Estimated by a model fitted to DFT

Calculations on the first-neighbour pair formed by Zr at a site normally held by Ga and Ga on the N sublattice in α-GaN with estimated HSE06 yield a pair binding energy at total charge +2 of -0.15 eV.
With ML-HSE06, we obtain for As at a Hf site paired with a Nb_Hf substitution in monoclinic HfO2 [P21/c] a binding energy (attraction positive) for As_Hf(-1) + Nb_Hf(+1) → As_Hf–Nb_Hf(0) of 0.42 eV.
Calculations on the first-neighbour pair formed by one F atom in place of a host Si atom and the As_Si substitutional defect in 4H-SiC [P63mc] with ML-HSE06 yield a binding energy, neutral complex from neutral partners of 2.11 eV.
With estimated HSE06, we obtain for a nearest-neighbor pair of substitutional Se on the N sublattice and a Br atom occupying a N site in w-AlN an energy lowering upon pairing, Br_N(0) + Se_N(0) → Br_N–Se_N(0) of 0.37 eV.
Calculations on the Si monovacancy next to Fe at an interstitial site in silicon with ML-HSE06 yield an energy gain upon v_Si(0) + Fe_i(+1) → v_Si–Fe_i(+1) of 1.51 eV.
With ML-estimated HSE06, we obtain for a complex of a C_Si substitution and a Li atom at an interstitial site in α-quartz SiO2 an energy released by the reaction C_Si(0) + Li_i(+1) → C_Si–Li_i(+1) of 0.23 eV.
Calculations on the In-on-Zr substitution and Sr substituting for Zr on neighbouring sites in monoclinic ZrO2 [P21/c] with ML-HSE06 yield a binding energy evaluated at mid-gap of -0.23 eV.
With ML-HSE06, we obtain for substitutional zirconium on the gallium sublattice paired with a copper interstitial in monoclinic Ga2O3 a binding energy (positive if they attract) (between neutral defects) of 0.92 eV.
With estimated HSE06, we obtain for the first-neighbour pair formed by B occupying one Al site and the Sn_Al substitutional defect in α-Al2O3 an energy lowering upon pairing, B_Al(0) + Sn_Al(-1) → B_Al–Sn_Al(-1) of 1 eV.